I41/a HfGeO4(001) on Fd-3m C(110), fit 3 was studied in ML-r2SCAN+rVV10 (remark: this method failed a lab check), where its work of separation equals 1.5 J m⁻². the Si (111)–Pt$_{3}$Zn interface, with interfacial Au was studied in ML-r2SCAN with HSE06 band edges (remark: this method failed a lab check), where its Φ$_{Bn}$ equals 0.7 eV. Within ML-r2SCAN+rVV10, Sn9Pb3Se4O8 in Pm (at 300 K) is found to have an isotope-pure lattice thermal conductivity (LTC) of 1.1 W/m-K. Within ML-HSE06 + spin-orbit coupling, Si/Al$_{0.9375}$Ga$_{0.0625}$P$_{0.625}$Sb$_{0.375}$, pseudomorphic on GaAs$_{0.625}$Sb$_{0.375}$(001) (remark: this method failed a lab check) is found to have a valence band lineup (first layer measured from the second layer) of 0.1 eV. a cubic Nb$_{3}$Ge (111) contact on rhombohedral MgPSe$_{3}$ (0001) was studied in ML-r2SCAN+rVV10 with HSE06 band edges (remark: this method failed a lab check), where its Φ$_{Bn}$ equals 1.7 eV. a hexagonal NbSe$_{2}$ (0001) contact on cubic HfO$_{2}$ (111), coincidence cell 2 was studied in ML-r2SCAN+rVV10 with HSE06 band edges (remark: this method failed a lab check), where its Φ$_{Bn}$ equals 3.6 eV. the InAlP$_{2}$ (110)–Nb$_{3}$Sn interface was studied in ML-r2SCAN, where its interfacial energy γ equals 0.4 J m⁻². Within ML-r2SCAN, a (20$\bar{1}$)-oriented surface of In$_{7}$Ni$_{4}$Ca$_{3}$ in C2/m is found to have an electron work function of 3.6 eV. Within ML-r2SCAN+rVV10, bilayer TiSTe (remark: this method failed a lab check) is found to have a work of separation of 0.33 J m⁻². C17H13ScClN3S in P-1 was studied in ML-HSE06, where its estimated electronic band gap equals 3.0 eV. Within ML-r2SCAN+rVV10, a (001)-oriented surface of PaNaSe$_{2}$S in Cmcm is found to have an E$_{vac}$ − E$_{VBM}$ of 5.4 eV. Within ML-r2SCAN, BaH$_{2}$PbP$_{4}$O$_{14}$ in P$\bar{1}$ is found to have a low-frequency dielectric constant of 9. The yttrium–nickel anti-site defect pair in Ni$_{13}$Y$_{3}$B$_{2}$ in P$\bar{3}$1m (charge: 0) was studied in ML-r2SCAN, where its E$_{f}$ (close antisite pair) equals 2.9 eV. Within ML-r2SCAN, RuCoMg$_{2}$P$_{2}$ in Ibam is found to have a bulk modulus B$_{0}$ of 125 GPa. NaK$_{2}$BP$_{2}$ in C2/m was studied in ML-r2SCAN, where its high-frequency dielectric constant ε$_{∞}$ (r2SCAN) equals 4.1. Within ML-r2SCAN+rVV10, P21/m NbSe3(001) on Pm-3m BaSnO3(100) (remark: this method failed a lab check) is found to have a work of separation of 0.6 J m⁻². Within ML-r2SCAN, Cu$_{3}$WB$_{4}$ in Pm is found to have a bulk modulus B$_{0}$ of 234 GPa. Al$_{0.25}$Ga$_{0.75}$Sb/In$_{0.1875}$Al$_{0.8125}$As$_{0.4375}$Sb$_{0.5625}$, pseudomorphic on Hg$_{0.4375}$Mg$_{0.5625}$Se(110) was studied in ML-HSE06 + spin-orbit coupling (remark: this method failed a lab check), where its conduction band lineup (second layer measured from the first layer) equals 0.1 eV. Interstitial H in BN in F-43m was studied in ML-HSE06 (remark: further charges may be stable), where its transition level ε(0/+1) measured from the VBM equals 3.9 eV. AlP$_{0.9375}$Sb$_{0.0625}$/Al$_{0.4375}$Ga$_{0.5625}$As, pseudomorphic on GaAs(001) was studied in ML-HSE06 + spin-orbit coupling (remark: this method failed a lab check), where its conduction band lineup (second layer measured from the first layer) equals 0.7 eV. Within ML-HSE06 + spin-orbit coupling, In$_{0.4375}$Ga$_{0.5625}$As/InP, pseudomorphic on AlP(001) (remark: this method failed a lab check) is found to have a valence band lineup (first layer measured from the second layer) of 0.5 eV. Within ML-HSE06, Rb3SnCl7 in P4/mbm is found to have an estimated electronic band gap of 3.6 eV. Within ML-PBE0, AmBO$_{3}$ in P$\bar{1}$ (remark: without LO-TO splitting) is found to have an ω$_{max}$(Γ) of 1349 cm-1. Within an ML model of a dielectric-dependent hybrid + spin-orbit coupling, KNbO$_{3}$/KTa$_{0.75}$Nb$_{0.25}$O$_{3}$, pseudomorphic on BaSnO$_{3}$(001) (remark: this method failed a lab check) is found to have a valence band lineup (first layer measured from the second layer) of 0.2 eV.